Approximate values: calculated results with some random noise added.

For the F_i–Sc_Ga complex in GaN (remark: Sc_Ga–F_i(+1) can rearrange into a lower defect; Sc_Ga–F_i can rearrange into a lower defect; the host may rearrange around Sc_Ga–F_i(+1)), approximate HSE06 gives the metastable transition level below conduction band (+1/0) as 2.03 eV.
For the V_Ga–Zn_Ga complex in ZnGaInO4 (P2/m, alloy with ordered site occupancy) (remark: Zn_Ga–v_Ga(-4) may not be converged), the transition level below conduction band (-3/-4) at the approximate HSE06 level of theory is 0.71 eV.
Our approximate r2SCAN estimate of the segregation energy at the deepest site for C solute in Mo at 500 K is -2.8 eV.
For S on N's site next to Si on Al's site in wurtzite AlN (P63mc), the approximate r2SCAN lowest energy found relative to the nearest pair (charge +2, 3.64 Å apart) is -0.37 eV.
The predicted hole barrier from the lower sheet into the upper for PtTe2 on MoSTe (remark: this method failed a lab check: barrier for holes), using approximate r2SCAN+rVV10 with HSE06 band edges, is -0.2 eV.
Method: approximate HSE06 + SOC; property: hole barrier from the first layer into the second; structure: Si0.59375Ge0.40625/Si on Ge(001); value: about 0.14 eV.
The predicted binding energy (positive if they attract) (Be_Ga(-1) + Si_Ga(+1) → Be_Ga–Si_Ga(0)) for Be on Ga's site next to Si on Ga's site in CuAu-I ordered InGaAs2 (P-4m2, an ordered alloy) (remark: Be_Ga–Si_Ga(0) can rearrange into a lower defect), using approximate HSE06, is 0.23 eV.
Checked the approximate HSE06 migration barrier (along [0 1 0]) for Ag migration by the interstitial mechanism in InGaZnO4 (P2/m, ordered crystalline, charge +1) and got 0.6 eV.
The approximate r2SCAN+rVV10 with HSE06 band edges functional places the hole barrier from the lower sheet into the upper for 1L-BiTeBr/1L-phosphorene (remark: unreliable, as it has next to no gap; this method failed a lab check: barrier for holes) at about 1.12 eV.
Note on nitrogen substituted for arsenic at the interface of In0.5Al0.5As grown on In0.5Ga0.5As(001) (areal density 1.44 × 10¹⁴ cm⁻²): segregation energy (from the interior of In0.5Ga0.5As) with approximate r2SCAN is -0.62 eV.
The short answer is that the approximate r2SCAN+rVV10 with HSE06 band edges electron barrier from the lower sheet into the upper for 1L-GaSe/1L-PtSe2 is 0.58 eV.
According to approximate r2SCAN+rVV10 with HSE06 band edges, the hole barrier from the lower sheet into the upper for 1L-MoSeS/1L-HfSeS (remark: this method failed a lab check: barrier for holes) equals 0.29 eV.
In approximate r2SCAN, the metastable transition level above valence band (0/-1) associated with the H_i–Be_B complex in cubic BAs (F-43m) is 1.4 eV.
